Machine-learning estimates, not calculations

Formula & System & Functional & Remark & +3/+2 level, VBM-referenced [eV] \\
\hline
4H-SiC & Cl at a site normally held by C paired with N on the C sublattice at nearest-neighbour distance & ML-estimated HSE06 & shallow levels aren't counted & 1.57 \\